Values estimated by a neural network for materials that may not exist (not calculations):

Within ML-r²SCAN with HSE06 band edges, Mg on Y's site in Y2OS2 in P21/c (remark: further charges may be stable) is found to have a transition level above valence band (0/-1) of 0.43 eV.